Estimated by a model fitted to DFT

film of cubic ScS(100) on tetragonal ZrO$_{2}$(001)
functional: estimated r²SCAN+rVV10
remark: this method failed a lab check: work of separation
separation work: 1.83 J/m^2

film of cubic Th(111) on cubic V(110)
functional: estimated r²SCAN+rVV10
separation work: 3.26 J/m^2

film of orthorhombic NiSb$_{2}$(101) on orthorhombic PtGe$_{2}$(101)
functional: estimated r²SCAN+rVV10
separation work: 1.96 J/m^2

film of cubic Nb$_{3}$Au(100) on cubic Na(100)
functional: estimated r²SCAN+rVV10
separation work: 1.42 J/m^2

Fm-3m Co2FeAl(100) on P-6m2 ZrTe(11-20)
functional: estimated r²SCAN+rVV10
separation work: 2.81 J/m^2

Im-3m Fe(100) on Pm-3m YMg(111)
functional: estimated r²SCAN+rVV10
separation work: 2.88 J/m^2

film of hexagonal BaAgSb(10$\bar{1}$0) on orthorhombic YCuS$_{2}$(100)
functional: estimated r²SCAN+rVV10
separation work: 0.54 J/m^2

film of W(110) (Im$\bar{3}$m) on tetragonal CuInS$_{2}$(101)
functional: estimated r²SCAN+rVV10
remark: this method failed a lab check: work of separation
separation work: 2.61 J/m^2